compound & symmetry & theory & result \\
\hline
LaCr2O7F & P2/c & ML-HSE06 & electronic dielectric constant 3.29 \\
lanthanum tantalate & C2/c, #15 & ML-HSEsol & electronic dielectric constant 4.11 \\
NaMg8Sn7P15 & P21, #4 & ML-r2SCANh & electronic dielectric constant 7.24 \\
ScIn3S6 & I41/amd, #141 & ML-r2SCAN & electronic contribution to the dielectric constant from r2SCAN 6.83 \\
Hf3Mg2CdSO12 & C2, #5 & ML-HSE06, on the structure from r2SCAN+U & electronic contribution to the relative permittivity at the HSE06 level 3.59 \\
Tl2(HF2)F & Immm, #71 & ML-HSE06 & electronic dielectric constant 3.21 \\
Bi2PbS2O2 & P1, #1 & ML-r2SCAN & electronic contribution to the dielectric constant from r2SCAN 9.5 \\
Pb2Mg(BO3)2 & P-1, #2 & ML-HSE06 & electronic dielectric constant 3.90 \\